Rough figures, taken from calculations and perturbed at random

approximate r2SCAN meta-GGA gives Ca migration by the interstitial mechanism in BN (P63/mmc) (hexagonal, charge +2) a migration barrier (within the (0 0 1) plane) of 0.02 eV.